Surrogate-model predictions

ML-predicted HSE06 gives a Li_i interstitial next to interstitial sodium in molybdenite (MoS2) in P63/mmc an equilibrium binding energy at mid-gap of -0.35 eV.